Properties predicted by machine learning (not first-principles results).

compound	space group	case	method	remark	result
Hf5Si3/O-terminated diamond(001) contact	-	-	ML-DFT (r2SCAN)	-	interface energy -4.34 J/m²
rhombohedral Ca9MgO12Zn2	R32, no. 155	-	ML-DFT (r2SCAN)	-	hole mass 3.3 m_e
Si-Al-O-N glass (cation ratio Si:Al = 80:20, N/(N+O) = 0.51)	-	-	ML-r²SCAN with HSE06's shift	a learned potential made the glass; this method failed a lab check	estimated Tauc gap 5.19 eV
orthorhombic GeNp	Cmcm, no. 63	-	ML-DFT (r2SCAN)	-	estimated band gap 0.00 eV
Ti3FeCo2	P4/mmm	(111) surface	ML-RPBE	-	adsorption energy of H by RPBE -0.73 eV
Al4Ge2Bi2O13	P-1	-	ML-DFT (r2SCAN)	-	mean linear thermal expansion at 300 K 4.4 ppm/K
tetragonal Br6Cs2Pb	P4/mnc, no. 128	bromine interstitial	ML-r²SCAN+rVV10 with HSE06 band edges	further charges may be stable	transition level above valence band (0/-1) 1.28 eV
monoclinic BO4Pa	C2/m, no. 12	-	ML-r²SCAN+rVV10	-	formation energy -3.30 eV per atom
film of Pt(110) (Fm-3m) on CaBr2(010) (Pnnm)	-	-	ML-r²SCAN+rVV10 with HSE06 band edges	this method failed a lab check	electron barrier 3.39 eV
PbF2(110) (Fm-3m) deposited on SrTiO3(110) (Pm-3m)	-	-	ML-r²SCAN+rVV10	this method failed a lab check	work of separation 1.24 J/m²
Cd0.5Mg0.5S0.9375Se0.0625–Hg0.25Zn0.75S0.5Se0.5 heterointerface, pseudomorphic on GaAs(110)	-	-	ML-HSE06 + spin-orbit coupling	this method failed a lab check	electron barrier from the first layer into the second -0.44 eV
non-crystalline Ni–Ti–La (58 at.% Ni, 39 at.% Ti and 3 at.% La)	-	-	ML-DFT (r2SCAN)	a learned potential made the glass	formation energy -0.29 eV/atom
PtWO4	Cmmm	(010) surface	ML-DFT (r2SCAN)	-	surface energy 0.63 J/m²
triclinic DyO4Ta	P-1, no. 2	-	ML-DFT (r2SCAN)	-	mean electron effective mass 2.24 electron masses
hexagonal InLi2Pt	P63/mmc, no. 194	-	ML-r²SCAN+rVV10	-	bulk modulus 68 GPa
tetragonal Ca11N10Th2	P42/mnm, no. 136	-	ML-DFT (r2SCAN)	-	static dielectric constant 21.8
tetragonal ILaO	P4/nmm, no. 129	-	ML-DFT (r2SCAN)	-	electronic permittivity 4.54
tetragonal Ag2GeHgSe4	I-42m, no. 121	(101) face	ML-DFT (r2SCAN)	-	surface energy 0.26 J/m²
Sc2Pt/Si(110) contact, with As segregation	-	-	ML-DFT (r2SCAN)	-	interface energy -0.11 J/m²
β-Al0.75In0.5Ga0.75O3/β-Al0.5Ga1.5O3 on β-In0.25Ga1.75O3(010)	-	-	an ML model of a dielectric-dependent hybrid + spin-orbit coupling	this method failed a lab check	hole barrier from the first layer into the second -0.07 eV
orthorhombic Al2As4CdSn	Pmn21, no. 31	cadmium interstitial, in the growth that favours it most	ML-r²SCAN+rVV10 with HSE06 band edges	further charges may be stable	formation energy with Fermi level in mid gap 2.33 eV
tetragonal CoGeNa2S4	I-42m, no. 121	(101) face, from the bulk band edges	ML-hybrid DFT (HSE06)	-	ionization potential 5.62 eV
Zr3Si2 on 6H-SiC(0001)	-	-	ML-r²SCAN with HSE06 band edges	this method failed a lab check	electron barrier 0.75 eV
orthorhombic Ag2B3Ir4	Amm2, no. 38	-	ML-DFT (r2SCAN)	-	plasma frequency 4.92 eV